Surrogate-model predictions

1. θ-Al2O3 [C2/m], fluorine-for-oxygen substitution adjacent to a scandium-for-aluminum substitution (F_O–Sc_Al): estimated DFT-HSE06 Eb (isolated defects minus complex) for (F_O–Sc_Al)^• formed from F_O^• + Sc_Al^× 0.2 eV